Estimates for ideal, clean interfaces

With ML-predicted r²SCAN+rVV10, we obtain for CaAg(010) [Cmcm]/Cu3Sn(100) [Pmmn] an ideal work of separation (W_sep) of 1.68 J/m^2. Calculations on LaRh2(100) [Fd-3m]/BaNb4O6(100) [P4/mmm] with ML-predicted r²SCAN+rVV10 yield an ideal work of separation (W_sep) of 2.81 J/m^2. With ML-predicted r²SCAN+rVV10, we obtain for AlB2(10-12) [P6/mmm]/Rb2ZnCl4(010) [Pnma] (remark: this method failed a lab check: work of separation) an ideal work of separation (W_sep) of 0.33 J/m^2. Calculations on Ti5Se4(100) [I4/m]/Ru(10-11) [P63/mmc] with ML-predicted r²SCAN+rVV10 yield an ideal work of separation (W_sep) of 2.39 J/m^2. With ML-predicted r²SCAN+rVV10, we obtain for the Si2N2O(010)/K(110) interface (remark: this method failed its lab check) a separation work of 1.21 J/m^2. With ML-predicted r²SCAN+rVV10, we obtain for Mo5Si3(100) [I4/mcm]/Al2O3(01-12) [R-3c] (remark: this method failed a lab check: work of separation) an ideal work of separation (W_sep) of 1.86 J/m^2. With ML-predicted r²SCAN+rVV10, we obtain for HfW2(100) [Fd-3m]/PtSb(10-10) [P63/mmc] an ideal work of separation (W_sep) of 3.58 J/m^2. With ML-predicted r²SCAN+rVV10, we obtain for TiRe(100) [Pm-3m]/CaGeN2(001) [I-42d] (remark: this method failed a lab check: work of separation) an ideal work of separation (W_sep) of 3.19 J/m^2. With ML-predicted r²SCAN+rVV10, we obtain for Ta2Te3(20-1) [C2/m]/KYS2(0001) [R-3m] (remark: this method failed a lab check: work of separation) an ideal work of separation (W_sep) of 0.29 J/m^2. Calculations on Yb(100) [Fm-3m]/MnAl(001) [P4/mmm] with ML-predicted r²SCAN+rVV10 yield an ideal work of separation (W_sep) of 2.32 J/m^2. Calculations on ErMg(111) [Pm-3m]/SiC2N4(111) [Pn-3m] with ML-predicted r²SCAN+rVV10 (remark: this method failed a lab check: work of separation) yield an ideal work of separation (W_sep) of 2.12 J/m^2. With ML-predicted r²SCAN+rVV10, we obtain for Fd-3m MgCu2(110) on Im-3m W(110) an ideal work of separation (W_sep) of 3.82 J/m^2. Calculations on P6/mmm YCo5(10-10) on Fm-3m BaF2(111) with ML-predicted r²SCAN+rVV10 (remark: this method failed a lab check: work of separation) yield an ideal work of separation (W_sep) of 0.83 J/m^2. Calculations on DyH2(110) [Fm-3m]/ZrSi2(001) [Cmcm] with ML-predicted r²SCAN+rVV10 yield an ideal work of separation (W_sep) of 1.83 J/m^2. With ML-predicted r²SCAN+rVV10, we obtain for the Pd-terminated PdCoO2(0001)/Bi(0001) interface (remark: this method has passed no lab check, and failed one on pairs that react) a separation work of 2.61 J/m^2. Calculations on Ni3Si(110) [Pm-3m]/LiAlGe(110) [F-43m] with ML-predicted r²SCAN+rVV10 (remark: this method failed a lab check: work of separation) yield an ideal work of separation (W_sep) of 3.53 J/m^2. With ML-predicted r²SCAN+rVV10, we obtain for Pmc21 AlInN2(100) [wurtzite (11-20)] on P42/nmc ZrO2(100) an ideal work of separation (W_sep) of 1.93 J/m^2. With ML-predicted r²SCAN+rVV10, we obtain for Ag3Sn(100) [Pmmn]/PbSb2O6(11-20) [P-31m] (remark: this method failed a lab check: work of separation) an ideal work of separation (W_sep) of 1.13 J/m^2. Calculations on P-4m2 AlInP2(001) [zincblende (100)] on Fd-3m C(100) with ML-predicted r²SCAN+rVV10 yield an ideal work of separation (W_sep) of 3.14 J/m^2. With ML-predicted r²SCAN+rVV10, we obtain for Fd-3m NdMg2(110) on P63/mmc Hf2S(0001) an ideal work of separation (W_sep) of 2.59 J/m^2. With ML-predicted r²SCAN+rVV10, we obtain for MoS2(0001) [P63/mmc]/SrMg2As2(0001) [P-3m1] an ideal work of separation (W_sep) of 0.43 J/m^2. With ML-predicted r²SCAN+rVV10, we obtain for Fm-3m BaF2(110) on F-43m ZnS(110) an ideal work of separation (W_sep) of 0.45 J/m^2. Calculations on TaNi2(112) [I4/mmm]/BiGaO3(100) [Pcca] with ML-predicted r²SCAN+rVV10 (remark: this method failed a lab check: work of separation) yield an ideal work of separation (W_sep) of 2.72 J/m^2. With ML-predicted r²SCAN+rVV10, we obtain for the Si-terminated La2SiO5(010)/Ag(001) interface (remark: this method failed a lab check: a work of adhesion's change between two substrates) a separation work of 0.65 J/m^2. With ML-predicted r²SCAN+rVV10, we obtain for Fm-3m Cu(110) on Fm-3m SrCl2(111) (remark: this method failed a lab check: work of separation) an ideal work of separation (W_sep) of 0.48 J/m^2. Calculations on MoS2(0001) [R3m]/MgPSe3(0001) [R-3] with ML-predicted r²SCAN+rVV10 yield an ideal work of separation (W_sep) of 0.27 J/m^2. With ML-predicted r²SCAN+rVV10, we obtain for I41md NbAs(001) on Pm-3m KMgF3(100) (remark: this method failed a lab check: work of separation) an ideal work of separation (W_sep) of 0.68 J/m^2. With ML-predicted r²SCAN+rVV10, we obtain for Pd4S(110) [P-421c]/SrGeO3(11-1) [C2/c] (remark: this method failed a lab check: work of separation) an ideal work of separation (W_sep) of 0.99 J/m^2. Calculations on Pm-3n Nb3Sn(100) on Im-3m Na(110) with ML-predicted r²SCAN+rVV10 yield an ideal work of separation (W_sep) of 1.22 J/m^2. With ML-predicted r²SCAN+rVV10, we obtain for P-3m1 Mg3Nb6O11(10-10) on R-3m KSmS2(0001) an ideal work of separation (W_sep) of 0.51 J/m^2. With ML-predicted r²SCAN+rVV10, we obtain for Cc Cu2GeSe3(010) on Pnma YCrO3(001) an ideal work of separation (W_sep) of 1.25 J/m^2. Calculations on Na(110) [Im-3m]/FePt(101) [P4/mmm] with ML-predicted r²SCAN+rVV10 yield an ideal work of separation (W_sep) of 1.59 J/m^2.